ML estimates (not first-principles results).

* MgSe/In0.5625Al0.4375As on InP(110): ML-HSE06 with spin–orbit coupling (remark: this method failed a lab check) CBO (In0.5625Al0.4375As − MgSe) -0.51 eV
* Zn0.4375Cd0.5625Se/Al0.375Ga0.625As0.5Sb0.5 heterostructure, coherently strained to (110)-oriented GaAs: ML-HSE06 with spin–orbit coupling (remark: this method failed a lab check) CBO (Al0.375Ga0.625As0.5Sb0.5 − Zn0.4375Cd0.5625Se) 0.56 eV
* In0.375Ga0.625As0.0625Sb0.9375/Al0.0625Ga0.9375Sb heterostructure, coherently strained to (001)-oriented In0.125Al0.875Sb: ML-HSE06 with spin–orbit coupling (remark: this method failed a lab check) CBO (Al0.0625Ga0.9375Sb − In0.375Ga0.625As0.0625Sb0.9375) 0.18 eV
* AlAs0.75P0.25/aluminum arsenide heterostructure, coherently strained to (001)-oriented In0.8125Al0.1875P: ML-HSE06 with spin–orbit coupling (remark: this method failed a lab check) CBO (AlAs − AlAs0.75P0.25) 0.14 eV
* In0.125Al0.1875Ga0.6875Sb/In0.75Al0.0625Ga0.1875As heterostructure, coherently strained to (001)-oriented In0.875Al0.125As: ML-HSE06 with spin–orbit coupling (remark: this method failed a lab check) CBO (In0.75Al0.0625Ga0.1875As − In0.125Al0.1875Ga0.6875Sb) -0.97 eV
* In0.0625Ga0.9375As0.625Sb0.375/Al0.25Ga0.75As0.5P0.5 heterostructure, coherently strained to (001)-oriented GaAs: ML-HSE06 with spin–orbit coupling (remark: this method failed a lab check) CBO (Al0.25Ga0.75As0.5P0.5 − In0.0625Ga0.9375As0.625Sb0.375) 0.17 eV
* In0.1875Al0.5625Ga0.25Sb/In0.625Ga0.375As0.625Sb0.375 heterostructure, coherently strained to (110)-oriented InP: ML-HSE06 with spin–orbit coupling (remark: this method failed a lab check) CBO (In0.625Ga0.375As0.625Sb0.375 − In0.1875Al0.5625Ga0.25Sb) -0.54 eV
* GaAs0.6875P0.3125/In0.75Al0.25P heterostructure, coherently strained to (001)-oriented In0.625Al0.375As: ML-HSE06 with spin–orbit coupling (remark: this method failed a lab check) CBO (In0.75Al0.25P − GaAs0.6875P0.3125) 0.32 eV
* In0.0625Al0.9375As/In0.1875Al0.625Ga0.1875P heterostructure, coherently strained to (110)-oriented GaAs: ML-HSE06 with spin–orbit coupling (remark: this method failed a lab check) CBO (In0.1875Al0.625Ga0.1875P − In0.0625Al0.9375As) -0.06 eV
* In0.6875Ga0.3125As/In0.5Al0.5As heterostructure, coherently strained to (001)-oriented InP: ML-HSE06 with spin–orbit coupling (remark: this method failed a lab check) CBO (In0.5Al0.5As − In0.6875Ga0.3125As) 0.63 eV
* gallium arsenide/GaAs0.9375Sb0.0625 heterostructure, coherently strained to (001)-oriented GaP0.5Sb0.5: ML-HSE06 with spin–orbit coupling (remark: this method failed a lab check) CBO (GaAs0.9375Sb0.0625 − GaAs) -0.05 eV
* In0.75Ga0.25As0.75Sb0.25/gallium antimonide heterostructure, coherently strained to (001)-oriented GaSb: ML-HSE06 with spin–orbit coupling (remark: this method failed a lab check) CBO (GaSb − In0.75Ga0.25As0.75Sb0.25) 0.79 eV